Surrogate-model predictions

{"formula": "argutite (germanium oxide)", "case": "complex of a carbon-for-germanium substitution and nickel in an interstitial position", "xc": "surrogate HSE06", "binding energy (positive = bound) for EF at the VBM [eV]": 1.03}
{"formula": "m-zirconium oxide", "case": "complex of a zinc-for-zirconium substitution and the oxygen vacancy", "xc": "surrogate HSE06", "binding energy (positive = bound) for (Zn_Zr-V_O)^{+2} from Zn_Zr^{0} + V_O^{+2} [eV]": 1.17}
{"formula": "monoclinic HfO2", "sg": "P21/c", "case": "vacancy of Hf next to interstitial Cu", "xc": "estimated HSE06", "binding energy (positive = bound) for (V_Hf-Cu_i)^{+2} from V_Hf^{0} + Cu_i^{+2} [eV]": 1.86}
{"formula": "AlN", "sg": "P63mc", "case": "C migration by the vacancy mechanism, wurtzite, on Al's site, paired with a vacancy of Al, charge -2", "xc": "ML-estimated HSE06", "migration barrier [eV]": 3.07}
{"formula": "disilicon dinitride oxide (Si2N2O)", "sg": "Cmc21", "case": "complex of a lithium-for-silicon substitution and lithium in an interstitial position", "xc": "ML-predicted HSE06", "remark": "shallow levels aren't counted", "E_CBM - E(0/−1) [eV]": 4.89}
{"formula": "alpha-aluminium oxide", "sg": "R-3c", "case": "complex of a boron-for-aluminum substitution and interstitial oxygen", "xc": "surrogate HSE06", "remark": "shallow levels aren't counted", "E(+1/0) - E_VBM [eV]": 1.66}
{"formula": "elemental silicon (Si)", "case": "complex of a silver substitutional and a gallium substitutional", "xc": "surrogate HSE06", "binding energy (positive = bound) for (Ag_Si-Ga_Si)^{+1} from Ag_Si^{+1} + Ga_Si^{-1} + h⁺ [eV]": 1.28}
{"formula": "3C-carborundum", "case": "complex of the silicon vacancy and sodium in an interstitial position", "xc": "surrogate HSE06", "remark": "shallow levels aren't counted", "E(0/−1) - E_VBM [eV]": 1.81}
{"formula": "germanium (Ge)", "case": "complex of a phosphorus substitutional and copper in an interstitial position", "xc": "ML-HSE06", "remark": "shallow levels aren't counted", "E(+2/0) - E_VBM [eV]": 0.53}
{"formula": "beta-gallia", "case": "complex of an iodine-for-oxygen substitution and potassium in an interstitial position", "xc": "ML-predicted HSE06", "remark": "shallow levels aren't counted", "E(+3/+2) - E_VBM [eV]": 0.3}
{"formula": "gallium(III) nitride (GaN)", "case": "complex of a boron-for-gallium substitution and a niobium-for-gallium substitution", "xc": "ML-HSE06", "binding energy (positive = bound) for (B_Ga-Nb_Ga)^{+2} from B_Ga^{0} + Nb_Ga^{+2} [eV]": 0.26}
{"formula": "ordered Hf0.5Zr0.5O2", "sg": "Pc", "case": "complex of a germanium-for-zirconium substitution and a tungsten-for-zirconium substitution, ordered alloy", "xc": "surrogate HSE06", "binding energy (positive = bound) for (Ge_Zr-W_Zr)^{0} from Ge_Zr^{0} + W_Zr^{0} [eV]": 0.1}